Estimates, from a fitted model

For each compound: ML-estimated shear modulus [GPa]; ML-estimated Young modulus [GPa]; ML-estimated coefficient of thermal conductivity [W/(cm K)]
Ti0.4Nb1.6B0.92: 154, 378, 0.53
Ga2Lu2BaO7: 68, 175, 0.0267
C0.9975O0.0025: 534, 1139, 18.4
AlTi6GeC4: 134, 311, 0.268
CoAl7Mg2: 46.1, 119, 0.330
BaCaCr2O8 (space group P-3m1): 24.0, 61, 0.0305
Y2SrF8: 42.4, 108, 0.0266
Mn0.19Cr0.81C0.98: 151, 370, 0.133
Bi3HfYO8: 47.7, 118, 0.0114
Be3Sb1.99Te0.01: 34.8, 87, 0.095
Zr2Tb2O7: 91, 231, 0.0195
Ni0.67Ge0.33C: 81, 207, 0.232
Ti3Si0.1Ge0.9C2: 134, 320, 0.351
Ga0.04Ni0.96: 80, 210, 0.91
Ti3Si0.37Ge0.63C2: 133, 317, 0.324
Mo3FeAlCa3O15: 33.2, 87, 0.0215
Si0.99Pb0.01O2: 43.1, 89, 0.058
Ir7Co2: 182, 458, 0.64
CoIn3Yb8: 20.4, 53, 0.0149
Tc3SO9: 34.2, 88, 0.055
W8Cr4Gd: 102, 263, 0.231
Ga9Pt3Ce2 (space group Cmcm): 44.7, 121, 0.169
Mn2.86Pt0.14In: 44.6, 119, 0.0453
Nb0.8154W0.0166B2: 217, 532, 0.75
Lu0.3Au0.7 (space group P63/mmc): 42.4, 116, 0.451
CoCu4: 54, 151, 0.78
FeY2SiSbO9: 59, 157, 0.0264
Zn0.74Fe0.18Mg0.072Pb0.008Al1.99O4: 102, 264, 0.074
Na2BS: 16.6, 41.1, 0.0461
RbCaSb4Os4: 37.6, 95, 0.054
Y2Si2N7: 90, 231, 0.109
ClSV: 20.9, 53, 0.0498